# A fitted model's guesses for possibly hypothetical materials

## ZnTa<sub>2</sub>N<sub>4</sub> (100) surface (space group Fd-3m, no. 227)
ML-r2SCAN+rVV10 results
surface formation energy: 1.76 J/m^2

## La<sub>3</sub>GaO<sub>6</sub> (space group R-3, no. 148), O vacancy hopping, ion charge: -2, path: the easiest
ML-HSE06 on a learned potential's paths results
E<sub>m</sub>: 0.55 eV

## NaTaO<sub>3</sub>(010)/CuPd(110) interface
ML-r2SCAN+rVV10 results
remark: this method failed a lab check
ideal work of separation: 0.71 J/m^2

## InAl<sub>7</sub>Sb<sub>8</sub> (space group C2, no. 5)
ML-HSE06 results
estimated bandgap energy: 1.62 eV

## Zr<sub>3</sub>V (space group Cmcm, no. 63)
ML-r²SCAN results
shear modulus: 34.2 GPa

## KLaSe<sub>2</sub> (space group R-3m, no. 166)
ML-r2SCANh results
low-frequency dielectric constant: 11.5

## CsSiTe<sub>2</sub> (space group P1, no. 1)
ML-r²SCAN results
remark: without LO-TO splitting
maximum zone-center phonon frequency (no LO-TO splitting): 479 cm^-1

## amorphous Sb10S90
ML-r2SCAN+D3 results
remark: a learned potential made the glass
formation energy per atom: 0.02 eV atom⁻¹

## SrLaRh (space group R-3m), (10-14) surface
ML-RPBE results
E<sub>ad</sub> of C using RPBE: 2.79 eV

## amorphous Si<sub>0.42</sub>Sb<sub>0.34</sub>Se<sub>0.24</sub>
ML-r²SCAN results
remark: a learned potential made the glass
static dielectric constant ε<sub>0</sub>: 18.0

## TaSe<sub>2</sub>–monolayer SnS interface
ML-r2SCAN+rVV10 results
ideal work of separation (unrelaxed): 0.38 J/m^2

## amorphous Ba<sub>0.37</sub>H<sub>0.63</sub> (mass density 1.650 g cm⁻³)
ML-r2SCAN+rVV10 results
remark: a learned potential made the glass
formation energy per atom: -0.93 eV atom⁻¹

## potassium monophosphide (space group P6<sub>3</sub>mc, no. 186)
ML-r2SCAN+rVV10 results
shear modulus: 12.0 GPa

## R-3c AlF3(01-12) on P-3m1 CaZn2As2(10-11)
ML-r2SCAN+rVV10 with HSE06 band edges results
valence band discontinuity ΔE<sub>v</sub> (positive if higher in AlF<sub>3</sub>): -7.25 eV

## amorphous Y<sub>0.7</sub>Si<sub>0.3</sub>O<sub>1.65</sub>
an ML model of a learned potential results
dens.: 4.47 g/cm3

## Zr6Nb3Si3C5 (space group Immm)
ML-r²SCAN results
remark: without LO-TO splitting
maximum zone-center phonon frequency (no LO-TO splitting): 668 cm^-1

## La<sub>2</sub>Au<sub>3</sub>Zn<sub>6</sub> (space group P6<sub>3</sub>/m, no. 176)
ML-r²SCAN results
estimated bandgap energy: 0.00 eV

## Ca7Hf(BO3)6 (space group R-3), N on O's site
ML-HSE06 results
remark: further charges may be stable
charge-state transition level (0/-1) referenced to the VBM: 2.33 eV

## C<sub>4</sub>SSe<sub>3</sub> (11-23) surface (space group R3m, no. 160), from the bulk band edges
ML-r2SCAN+rVV10 results
ionization potential (IP): 5.55 eV

## Mn3Hg3Se12S2 (space group P3121)
ML-r2SCAN+rVV10 results
enthalpy of formation: -0.36 eV atom⁻¹

## La<sub>6</sub>GeTe<sub>5</sub> (space group P-3m1, no. 164)
ML-r²SCAN results
enthalpy of formation: -1.75 eV atom⁻¹

## cubic InP(110)/orthorhombic inverse perovskite Sr<sub>3</sub>SiO(001) stack
ML-r2SCAN+rVV10 with HSE06 band edges results
valence band discontinuity ΔE<sub>v</sub> (positive if higher in InP): -1.02 eV

## Al<sub>0.625</sub>Ga<sub>0.375</sub>N/ZnO (substrate: GaN(0001))
ML-HSE06+SOC results
remark: this method failed a lab check
conduction band discontinuity ΔE<sub>c</sub> (positive if higher in ZnO): -1.14 eV

## Hf2V2GeSi (space group P4mm)
ML-r²SCAN results
plasma frequency: 3.56 eV